Formula & Functional & Density [g cm⁻³] \\
\hline
a-Ge13Sb8Te24Se55 & an ML model of a learned potential & 4.71 \\
a-Ge27As20Te48Se5 & an ML model of a learned potential & 5.10 \\
a-(SiO2)0.491(Sc2O3)0.198(TiO2)0.311 & an ML model of a learned potential & 3.15 \\
a-Si0.59Ta0.23Mg0.18O1.336N0.399 & an ML model of a learned potential & 4.00 \\
a-Sb53Te42Se5 & an ML model of a learned potential & 6.04 \\
a-Mg0.54Ga0.46O0.941N0.193 & an ML model of a learned potential & 3.62 \\
a-Ga11Sb26S63 & an ML model of a learned potential & 3.81 \\
a-Si34Te48Se18 & an ML model of a learned potential & 3.89 \\
amorphous Ge51Se11S38 & an ML model of a learned potential & 3.84 \\
a-As27Te4Se59S10 & an ML model of a learned potential & 4.10 \\
amorphous Ge9S62Te29 & an ML model of a learned potential & 3.52 \\
a-Ga9As7Te84 & an ML model of a learned potential & 5.63 \\